Machine-learning estimates, not calculations

Calculations on half-Heusler LiAlSi(110)/cubic SnF3(100) with ML-estimated r2SCAN+rVV10 yield a work per unit area to separate the interface into two free surfaces of 1.44 J m⁻².
Calculations on cubic HfN(100)/cubic ZrC(100) with ML-estimated r2SCAN+rVV10 yield a work per unit area to separate the interface into two free surfaces of 4.55 J m⁻².
Calculations on rhombohedral Bi2GeTe4(0001)/tetragonal CsAgO(110) with ML-estimated r2SCAN+rVV10 yield a work per unit area to separate the interface into two free surfaces of 0.29 J m⁻².
With ML-estimated r2SCAN+rVV10, we obtain for cubic ZrRu(100)/D03 Fe3Si(110) a work per unit area to separate the interface into two free surfaces of 4.42 J m⁻².
Calculations on cubic MgAl2O4(100)/tetragonal AlInAs2(001) [zincblende (100)] with ML-estimated r2SCAN+rVV10 yield a work per unit area to separate the interface into two free surfaces of 1.26 J m⁻².
Calculations on high-temperature BaGeO3(001)/tetragonal ScPO4(110) with ML-estimated r2SCAN+rVV10 yield a work per unit area to separate the interface into two free surfaces of 0.81 J m⁻².
Calculations on cubic Co2MnGa(110)/tetragonal BaTiO3(110) with ML-estimated r2SCAN+rVV10 (remark: this method failed a lab check: work of separation) yield a work per unit area to separate the interface into two free surfaces of 1.65 J m⁻².
With ML-estimated r2SCAN+rVV10, we obtain for face-centered cubic Rh(111)/face-centered cubic Pt(110) a work per unit area to separate the interface into two free surfaces of 4.15 J m⁻².
Calculations on cubic LaS(100)/rhombohedral Bi(01-12) with ML-estimated r2SCAN+rVV10 yield a work per unit area to separate the interface into two free surfaces of 1.18 J m⁻².
Calculations on Pm-3m FeRh(100) on Fm-3m HoTe(100) with ML-estimated r2SCAN+rVV10 yield a work per unit area to separate the interface into two free surfaces of 2.47 J m⁻².
With ML-estimated r2SCAN+rVV10, we obtain for I4/mmm NbGa3(101) on P3121 GeO2(10-10) (remark: this method failed a lab check: work of separation) a work per unit area to separate the interface into two free surfaces of 2.47 J m⁻².
With ML-estimated r2SCAN+rVV10, we obtain for β-Co(111)/cubic ZrB12(111) a work per unit area to separate the interface into two free surfaces of 5.56 J m⁻².
With ML-estimated r2SCAN+rVV10, we obtain for GdFeO3-type SrRuO3(010)/cubic YSb(100) a work per unit area to separate the interface into two free surfaces of 2.63 J m⁻².
With ML-estimated r2SCAN+rVV10, we obtain for Fm-3m Au(111) on P42/mnm V8N(100) a work per unit area to separate the interface into two free surfaces of 4.2 J m⁻².
Calculations on P63/mmc Cr2AlC(0001) on Pm-3m VTc(110) with ML-estimated r2SCAN+rVV10 yield a work per unit area to separate the interface into two free surfaces of 5.98 J m⁻².
With ML-estimated r2SCAN+rVV10, we obtain for hexagonal Ho(10-10)/Fe2P-type Pd2Si(11-21) a work per unit area to separate the interface into two free surfaces of 3.29 J m⁻².